Crystal; Method; Remark; Result
Zn0.4375Cd0.5625Se/In0.8125Al0.1875P on GaAs(001); ML-HSE06 + spin-orbit coupling; this method failed a lab check; valence-band offset (Zn0.4375Cd0.5625Se minus In0.8125Al0.1875P) -0.23 eV
In0.3125Al0.6875As0.3125Sb0.6875/In0.1875Al0.3125Ga0.5Sb grown on InAs(001); ML-HSE06 + spin-orbit coupling; this method failed a lab check; valence-band offset (In0.3125Al0.6875As0.3125Sb0.6875 minus In0.1875Al0.3125Ga0.5Sb) -0.37 eV
Cd0.5Mg0.5S0.9375Se0.0625/In0.0625Al0.9375As0.625P0.375 grown on GaAs(001); ML-HSE06 + spin-orbit coupling; this method failed a lab check; valence-band offset (Cd0.5Mg0.5S0.9375Se0.0625 minus In0.0625Al0.9375As0.625P0.375) -1.32 eV
In0.8125Ga0.1875P/In0.0625Al0.9375As on In0.125Al0.875As(001); ML-HSE06 + spin-orbit coupling; this method failed a lab check; valence-band offset (In0.8125Ga0.1875P minus In0.0625Al0.9375As) 0.08 eV
Zn0.4375Cd0.5625Se/InAs0.0625P0.4375Sb0.5 on InP(001); ML-HSE06 + spin-orbit coupling; this method failed a lab check; valence-band offset (Zn0.4375Cd0.5625Se minus InAs0.0625P0.4375Sb0.5) -1.35 eV
In0.3125Ga0.6875As0.5625Sb0.4375/Al0.625In0.375As grown on GaSb(001); ML-HSE06 + spin-orbit coupling; this method failed a lab check; valence-band offset (In0.3125Ga0.6875As0.5625Sb0.4375 minus In0.375Al0.625As) 0.49 eV
In0.3125Al0.3125Ga0.375As/Al0.125Ga0.875As0.625Sb0.375 grown on InP(001); ML-HSE06 + spin-orbit coupling; this method failed a lab check; valence-band offset (In0.3125Al0.3125Ga0.375As minus Al0.125Ga0.875As0.625Sb0.375) -0.40 eV
Mg0.875Hg0.125S/Ga0.625Al0.375P grown on AlAs0.4375P0.5625(001); ML-HSE06 + spin-orbit coupling; this method failed a lab check; valence-band offset (Hg0.125Mg0.875S minus Al0.375Ga0.625P) -1.48 eV